Surrogate-model predictions for materials that may not exist

[ML-r2SCAN shifted to the HSE06 gap] orthorhombic YbKSiO₄ (Pnma): onset of direct absorption at 1 per μm = 4.79 eV
[ML-r2SCAN shifted to the HSE06 gap + SOC] triclinic TaI₅ (P1̄): onset of direct absorption at 1 per μm = 1.45 eV
[ML-r2SCAN shifted to the HSE06 gap] tetragonal Sc₂Ba₃O₅Se (P4/mmm): onset of direct absorption at 1 per μm = 3.90 eV
[ML-r2SCAN+rVV10 shifted to the HSE06 gap] Cs5CuSb2 (R-3m): onset of direct absorption at 1 per μm = 1.99 eV